# Properties predicted by machine learning for possibly hypothetical materials (not first-principles results)

[ML-r2SCAN+rVV10] glassy SiN₀.₁₉ (2.463 g/cc) (remark: a learned potential made the glass): formation energy = -0.03 eV/atom
[ML-r2SCAN+rVV10] amorphous Si51Zn36Hf13 oxide (remark: a learned potential made the glass): formation energy = -2.69 eV/atom
[ML-r²SCAN] amorphous tantalum-carbon (68 at.% Ta and 32 at.% C) (remark: a learned potential made the glass): formation energy = -0.28 eV/atom
[ML-r2SCAN+rVV10] amorphous Ge44Ga19S37 (remark: a learned potential made the glass): formation energy = -0.23 eV/atom
[ML-r2SCAN+rVV10] glassy tin-arsenic-tellurium (6 at.% Sn, 34 at.% As and 60 at.% Te) (remark: a learned potential made the glass): formation energy = 0.09 eV/atom
[ML-r2SCAN+rVV10] amorphous Si54Co28B18 oxynitride with 15% N (remark: a learned potential made the glass): formation energy = -2.34 eV/atom
[ML-r2SCAN+rVV10] amorphous C46H29Pt25 at 2.325 g/cm³ (remark: a learned potential made the glass): formation energy = 0.17 eV/atom
[ML-r2SCAN+rVV10] glassy germanium-arsenic-tellurium-selenium (24 at.% Ge, 20 at.% As, 12 at.% Te and 44 at.% Se) (remark: a learned potential made the glass): formation energy = -0.08 eV/atom
[ML-r2SCAN+rVV10] glassy Sn₂₂.₃Si₆.₅Y₅.₅O₆₅.₈ (remark: a learned potential made the glass): formation energy = -2.26 eV/atom
[ML-r2SCAN+rVV10] amorphous Ge9S45Se46 (remark: a learned potential made the glass): formation energy = 0.02 eV/atom
[ML-r2SCAN+rVV10] glassy Si₃₂.₅Ca₆.₆O₃₉.₆N₂₁.₃ (remark: a learned potential made the glass): formation energy = -2.32 eV/atom
[ML-r2SCAN+rVV10] glassy Al₃₀.₈Si₁₃.₂O₂₃N₃₃.₁ (remark: a learned potential made the glass): formation energy = -1.99 eV/atom